Approximate values from a learned model

ML-DFT (r2SCAN) run on tetragonal SiPt6Ag (space group No. 123) finished: longitudinal sound speed = 4.2 km/s
ML-r2SCAN+rVV10 and r2SCAN run on triclinic Ga2CdTe3Se (space group No. 1) finished: size of hydrostatic d = 0.5 pC/N
ML-DFT (r2SCAN) run on Ti4CoGe4Rh3 (space group R-3m) finished: elastic constant (C33) = 287 GPa
ML-r2SCAN+rVV10 run on tetragonal Al2YS4 (space group No. 126) finished: zero point energy = 47 meV/atom